Estimates for ideal, clean interfaces

{"formula": "tetragonal molybdenum dioxide (101) on top of ruthenium(0001)", "xc": "ML-r²SCAN+rVV10", "W_sep [J/m2]": 3.04}
{"formula": "AuSn(0001) on top of Cu2CdSiS4(010)", "xc": "ML-r²SCAN+rVV10", "remark": "this method failed a lab check: work of separation", "W_sep [J/m2]": 0.71}
{"formula": "hexagonal niobium nitride (10-11) on top of vanadium monoboride (010)", "xc": "ML-r²SCAN+rVV10", "W_sep [J/m2]": 4.33}
{"formula": "bcc tungsten(110) on top of niobium-tin(110)", "xc": "ML-r²SCAN+rVV10", "W_sep [J/m2]": 4.98}
{"formula": "PdCoO2(0001) on top of V3B2(110)", "xc": "ML-r²SCAN+rVV10", "W_sep [J/m2]": 6.01}
{"formula": "nickel monosilicide (111) on top of erbium(0001)", "xc": "ML-r²SCAN+rVV10", "W_sep [J/m2]": 3.85}
{"formula": "manganese phosphorus trisulfide (001) on top of sodium sulfide (111)", "xc": "ML-r²SCAN+rVV10", "W_sep [J/m2]": 0.26}
{"formula": "P63/mmc AuSn(10-10) on I4/mcm KN3(112)", "xc": "ML-r²SCAN+rVV10", "remark": "this method failed a lab check: work of separation", "W_sep [J/m2]": 0.38}
{"formula": "YCo5(11-21) on top of cobalt aluminide (100)", "xc": "ML-r²SCAN+rVV10", "W_sep [J/m2]": 4.83}
{"formula": "nickel monoaluminide (110) bonded to TaN-terminated ditantalum nitride (11−21)", "xc": "ML-r²SCAN+rVV10", "remark": "this method has passed no lab check, and failed one on pairs that react", "W_sep [J/m2]": 3.42}
{"formula": "silica(001) (P41212) on top of magnesium iodide (0001)", "xc": "ML-r²SCAN+rVV10", "W_sep [J/m2]": 0.22}
{"formula": "LuPd(111) on top of cobalt monogermanide (110)", "xc": "ML-r²SCAN+rVV10", "W_sep [J/m2]": 3.14}
{"formula": "R-3m Ca2PI(0001) on Fm-3m PbS(111)", "xc": "ML-r²SCAN+rVV10", "W_sep [J/m2]": 0.32}
{"formula": "praseodymium nitride (100) on top of gallium phosphide (100)", "xc": "ML-r²SCAN+rVV10", "W_sep [J/m2]": 1.68}
{"formula": "zirconium monosulfide (001) on top of yttrium antimonide (100)", "xc": "ML-r²SCAN+rVV10", "W_sep [J/m2]": 0.51}
{"formula": "P63/mmc Co(10-10) on P4/nmm LaOF(100)", "xc": "ML-r²SCAN+rVV10", "remark": "this method failed a lab check: work of separation", "W_sep [J/m2]": 1.42}
{"formula": "calcium(111) bonded to Sr-terminated strontium hafnate (101)", "xc": "ML-r²SCAN+rVV10", "remark": "this method failed a lab check: a work of adhesion's change between two substrates", "W_sep [J/m2]": 0.98}
{"formula": "copper(111) on top of Pd3Sn(100)", "xc": "ML-r²SCAN+rVV10", "W_sep [J/m2]": 3.49}
{"formula": "Nb2AlC(0001) on top of cadmium uranate (010)", "xc": "ML-r²SCAN+rVV10", "remark": "this method failed a lab check: work of separation", "W_sep [J/m2]": 3}
{"formula": "platinum(110) on top of TbHg(110)", "xc": "ML-r²SCAN+rVV10", "W_sep [J/m2]": 4.48}
{"formula": "beryllium(0001) bonded to palladium silicide (11−21)", "xc": "ML-r²SCAN+rVV10", "remark": "this method has passed no lab check, and failed one on pairs that react", "W_sep [J/m2]": 2.81}
{"formula": "aluminum antimonide (111)B on top of CaGa4O7(20-1)", "xc": "ML-r²SCAN+rVV10", "W_sep [J/m2]": 2.19}
{"formula": "indium monoselenide (0001) (P63/mmc) on top of copper indium diselenide (110)", "xc": "ML-r²SCAN+rVV10", "W_sep [J/m2]": 0.19}
{"formula": "niobium digermanide (10-10) on top of Pd3Sn(110)", "xc": "ML-r²SCAN+rVV10", "W_sep [J/m2]": 3.6}